NaNi12 (I4/mmm, tetragonal); ML-DFT (r2SCAN); estimated bandgap 0.00 eV
ScAuSn(110) [F-43m]/OsSb2(010) [Pnnm] interface; ML-r2SCAN+rVV10 with HSE06 band edges; VBO (film − the substrate) 1.02 eV
Ti3Cu4 on 3C-SiC(100); ML-r2SCAN with HSE06 band edges (remark: this method failed a lab check); n-SBH 0.21 eV
In2Se2S (I41md, tetragonal), selenium-on-indium antisite; ML-hybrid DFT (HSE06) (remark: further charges may be stable); (+1/0) defect level above the top of the valence band 0.76 eV
RbSnCrS3 (Cmcm); ML-DFT (r2SCAN); effective mass of a hole (m*h) 0.96 m0
TaC(100)/1L WSi2N4 contact; ML-r2SCAN+rVV10; unrelaxed work of separation W_sep 0.44 J m⁻²
R-3m PtCoO2(0001) on P63/mmc GaS(0001); ML-r2SCAN+rVV10 with HSE06 band edges (remark: this method failed a lab check); n-SBH 0.90 eV
amorphous Zr29Co25Ti23Si23 oxide; ML-r2SCAN with HSE06's shift (remark: a learned potential made the glass; this method failed a lab check); estimated E_Tauc 4.32 eV
amorphous boron calcium aluminum oxynitride (B0.56Ca0.38Al0.06O0.601N0.472); ML-DFT (r2SCAN) (remark: a learned potential made the glass); dielectric constant κ (static) 9.3
RbNiTc2O8 (C2/m, monoclinic); ML-r2SCAN+U; estimated bandgap 0.00 eV
Rh (Fm-3m), dilute Y solute; ML-DFT (r2SCAN); solution energy relative to the elemental solute -1.12 eV
InGa2Ni4As (Pm, monoclinic); ML-DFT (r2SCAN); ωp 4.97 eV
In2SnO5 (I41/amd), Hf on Sn's site, in the growth that favours it most; ML-r2SCAN with HSE06 band edges (remark: further charges may be stable); midgap formation energy -0.09 eV
GaCoN (P4/mmm, tetragonal), (110) surface plane; ML-DFT (r2SCAN); γ_surf 0.77 J m⁻²
InAs (F-43m, cubic), interstitial fluorine atom; an ML model of the study of a defect (r2SCAN+rVV10, against HSE06's band edges) (remark: further charges may be stable); defect formation energy at mid-gap under the most favorable growth conditions 0.85 eV
CaO(100) [Fm-3m] contacted by Pd2Si(11-21) [P-62m]; ML-r2SCAN+rVV10 with HSE06 band edges (remark: this method failed a lab check); n-SBH 2.59 eV
YTe on β-Ga2O3(001); ML-DFT (r2SCAN); specific interfacial energy -3.08 J m⁻²
TbCuSiH2 (P63/mmc, hexagonal); ML-DFT (r2SCAN); intrinsic resistivity at 300 K 14.8 uOhm cm
Fr2IF (P4/nmm, tetragonal), (001) surface plane, from the bulk band edges; ML-r2SCAN+rVV10; ionisation energy 5.15 eV
In0.5Ga0.5As0.9375Sb0.0625–In0.6875Ga0.3125As0.5625P0.4375 heterointerface on a (001) In0.625Ga0.375P substrate; ML-HSE06 with spin–orbit coupling (remark: this method failed a lab check); CBO (second layer − the first layer) 0.09 eV
C11H15BO3 (P-1), interstitial O; ML-r2SCAN with HSE06 band edges (remark: further charges may be stable); (+1/0) defect level above the top of the valence band 0.44 eV
GeI2 (P1); ML-r2SCAN+rVV10; rigidity modulus 6.9 GPa
amorphous Al71Si18Sc11 oxide; an ML model of a learned potential; mass density ρm 2.89 g/cm3
As3Zn2Ta3O14 (R-3m, rhombohedral); ML-DD-RSH-CAM with spin-orbit coupling; estimated bandgap 5.27 eV
huntite-type YbAl3(BO3)4; ML-DFT (r2SCAN); formation energy per atom -3.05 eV/atom
amorphous Zr73Ba27 oxide; ML-r2SCAN with HSE06's shift (remark: a learned potential made the glass; this method failed a lab check); estimated E_Tauc 5.23 eV
Mg4Ga7Cu10Ni (R-3m); ML-DFT (r2SCAN); ωp 5.88 eV
PbF2(111) [Fm-3m] contacted by NbGa3(112) [I4/mmm]; ML-r2SCAN+rVV10 with HSE06 band edges (remark: this method failed a lab check); n-SBH 1.82 eV
Ac2YGaO6 (P21/c, monoclinic), (100) surface plane; an ML model of the study of adsorption in HSE06+D4 (starting from r2SCAN's structures); adsorption energy E_ads of OH calculated using HSE06 with the D4 dispersion correction 0.72 eV
Co0.55Si0.18Y0.16B0.11 metallic glass; ML-DFT (r2SCAN) (remark: a learned potential made the glass; the modulus is about 15% above a fully relaxed glass's); Young's modulus of elasticity 128 GPa
OHg2 (P4/mmm, tetragonal), (101) surface plane; ML-DFT (r2SCAN); E_vac − EF 4.81 eV
MgTe/CdSe0.5625Te0.4375 on CdTe(001); ML-HSE06 with spin–orbit coupling (remark: this method failed a lab check); VBO (first layer − the second layer) -0.42 eV